Machine-learning estimates, not calculations

ML-HSE06 gives the nearest-neighbour configuration of interstitial Li and a single N atom replacing O in θ-Al2O3 a complex binding energy, N_O(0) + Li_i(+1) → N_O–Li_i(+1) of 0.04 eV.

ML-HSE06 gives Se on C's site next to interstitial N in 4H-SiC a binding energy (positive if they attract) (Se_C(+2) + N_i(-1) → Se_C–N_i(+1)) of 1.13 eV.

ML-predicted HSE06 gives Cd on Zn's site next to a vacancy of O in wurtzite ZnO a pair binding energy for a Fermi level at mid-gap of 0.26 eV.

surrogate HSE06 gives a nearest-neighbor pair of tungsten substituting for zirconium and substitutional lutetium on the zirconium sublattice in monoclinic ZrO2 [P21/c] a complex binding energy with E_F at mid-gap of 0.56 eV.

ML-estimated HSE06 predicts that Te substituting for P and a single Li interstitial on neighbouring sites in zinc-blende InP [F-43m] has a complex binding energy, Te_P(+1) + Li_i(+1) → Te_P–Li_i(+2) of -0.32 eV.

estimated HSE06 predicts that an interstitial C atom and substitutional La on the B site side by side in zinc-blende BN has a fixed-charge binding energy (q = +1) of 1.22 eV.

ML-estimated HSE06 gives a nearest-neighbor pair of the gallium vacancy and substitutional hafnium on the gallium sublattice in cubic GaSb an energy released by the reaction Hf_Ga(+1) + v_Ga(-2) → Hf_Ga–v_Ga(-1) of 0.64 eV.

ML-predicted HSE06 predicts that N on O's site next to interstitial Ni in hexagonal La2O3 has a binding energy for N_O(+2) + Ni_i(+2) → N_O–Ni_i(+4) of -0.1 eV.

ML-HSE06 gives the first-neighbour pair formed by O occupying one C site and a single K interstitial in diamond a binding energy associated with O_C(+1) + K_i(+1) → O_C–K_i(+2) of 0.15 eV.

ML-estimated HSE06 gives the H_i-Li_i complex in monoclinic HfO2 a E_B (neutral) of 3.36 eV.

ML-estimated HSE06 gives the N_S-Na_W pair in 2H-WS2 a binding energy of the -3 complex of -0.21 eV.

estimated HSE06 predicts that a complex of Y at a Si site and a vacant Si site in α-quartz SiO2 has a binding energy associated with Y_Si(+1) + v_Si(0) → Y_Si–v_Si(+1) of 4.04 eV.

ML-estimated HSE06 gives the In_Ge-N_i pair in SiGe, ordered as zinc blende (the real alloy is random) a binding energy of the pair in charge state -2 of -0.29 eV.

ML-estimated HSE06 predicts that the first-neighbour pair formed by H at an interstitial site and Li substituting for Sc in bixbyite Sc2O3 has a complex binding energy with E_F at the conduction band's bottom of -0.41 eV.

ML-predicted HSE06 gives Re on Al's site next to Si on N's site in wurtzite AlN a complex binding energy for total charge 0 of 1.86 eV.

surrogate HSE06 predicts that the Cl_O-Sn_Ce complex in ceria (CeO2) [Fm-3m] has a binding energy when E_F lies at mid-gap of 0.78 eV.